ML estimates for real and hypothetical materials:

ML-r2SCAN run on amorphous Sn-Ge-Zn-O (cation ratio Sn:Ge:Zn = 67:21:12) (remark: a learned potential made the glass) finished: ε(0) = 13.5
ML-r2SCAN run on amorphous Sn80Ir20 oxide (remark: a learned potential made the glass) finished: ε(0) = 14.9
ML-r2SCAN run on non-crystalline silicon zirconium oxynitride (Si0.93Zr0.07O1.063N0.624) (remark: a learned potential made the glass) finished: ε(0) = 6.29
ML-r2SCAN run on non-crystalline Zr0.67Hf0.16Si0.17Ox (remark: a learned potential made the glass) finished: ε(0) = 18.8
ML-r2SCAN run on amorphous Sn45Zn30In25 oxide (remark: a learned potential made the glass) finished: ε(0) = 15.1
ML-r2SCAN run on amorphous P22Si5S73 (remark: a learned potential made the glass) finished: ε(0) = 5.88
ML-r2SCAN run on amorphous Hf85Nb8La7 oxide (remark: a learned potential made the glass) finished: ε(0) = 20.2
ML-r2SCAN run on non-crystalline S0.38Te0.33W0.29 (remark: a learned potential made the glass) finished: ε(0) = 15.9
ML-r2SCAN run on amorphous Hf62La33Zr5 oxide (remark: a learned potential made the glass) finished: ε(0) = 21.4
ML-r2SCAN run on non-crystalline Hf0.69Si0.26Zr0.05Ox (remark: a learned potential made the glass) finished: ε(0) = 14.0
ML-r2SCAN run on amorphous Si46Sc37Al17 oxynitride with 50% N (remark: a learned potential made the glass) finished: ε(0) = 12.7
ML-r2SCAN run on non-crystalline Ta0.5Al0.25Zr0.2Si0.05O2.12 (remark: a learned potential made the glass) finished: ε(0) = 15.3
ML-r2SCAN run on non-crystalline Pb0.59Mg0.41Ox (remark: a learned potential made the glass) finished: ε(0) = 16.6
ML-r2SCAN run on non-crystalline Sb0.48Te0.4Si0.12 (remark: a learned potential made the glass) finished: ε(0) = 32.1
ML-r2SCAN run on non-crystalline hafnium strontium aluminum oxynitride (Hf0.71Sr0.24Al0.05O1.096N0.426) (remark: a learned potential made the glass) finished: ε(0) = 18.1
ML-r2SCAN run on non-crystalline Al0.4Ta0.34Zr0.18Ti0.08O1.97 (remark: a learned potential made the glass) finished: ε(0) = 15.5
ML-r2SCAN run on non-crystalline zirconium silicon hafnium barium oxynitride (Zr0.41Si0.27Hf0.16Ba0.16O1.361N0.319) (remark: a learned potential made the glass) finished: ε(0) = 16.2
ML-r2SCAN run on non-crystalline Ta0.75B0.11Mg0.1Al0.04O2.2 (remark: a learned potential made the glass) finished: ε(0) = 15.8
ML-r2SCAN run on amorphous Ni50B36Zr11Ti3 oxynitride with 16% N (remark: a learned potential made the glass) finished: ε(0) = 10.9
ML-r2SCAN run on non-crystalline Li0.42Ge0.34Si0.24O1.37 (remark: a learned potential made the glass) finished: ε(0) = 7.26
ML-r2SCAN run on non-crystalline hafnium aluminum oxynitride (Hf0.63Al0.37O0.851N0.642) (remark: a learned potential made the glass) finished: ε(0) = 18.8
ML-r2SCAN run on non-crystalline C0.46H0.31Ta0.12P0.11 (density 2.918 g/cm³) (remark: a learned potential made the glass) finished: ε(0) = 11.9
ML-r2SCAN run on non-crystalline S0.88As0.12 (remark: a learned potential made the glass) finished: ε(0) = 5.40
ML-r2SCAN run on amorphous Si67N33 at 2.305 g/cm³ (remark: a learned potential made the glass) finished: ε(0) = 12.5
ML-r2SCAN run on non-crystalline Hf0.75Al0.15Sr0.1O1.82 (remark: a learned potential made the glass) finished: ε(0) = 16.8
ML-r2SCAN run on non-crystalline N0.51B0.49 (density 2.359 g/cm³) (remark: a learned potential made the glass) finished: ε(0) = 6.48
ML-r2SCAN run on non-crystalline Zn0.49Si0.2In0.17Ga0.14O1.35 (remark: a learned potential made the glass) finished: ε(0) = 11.1
ML-r2SCAN run on non-crystalline Te0.7Al0.17Ge0.09Ti0.04O1.91 (remark: a learned potential made the glass) finished: ε(0) = 16.4
ML-r2SCAN run on non-crystalline silicon zirconium oxynitride (Si0.95Zr0.05O0.181N1.213) (remark: a learned potential made the glass) finished: ε(0) = 8.8
ML-r2SCAN run on amorphous Si39Na33Ti28 oxide (remark: a learned potential made the glass) finished: ε(0) = 8.8
ML-r2SCAN run on non-crystalline Ti0.63Si0.27Ta0.1O2.05 (remark: a learned potential made the glass) finished: ε(0) = 16.0
ML-r2SCAN run on amorphous Hf66Y18Al16 oxide (remark: a learned potential made the glass) finished: ε(0) = 17.7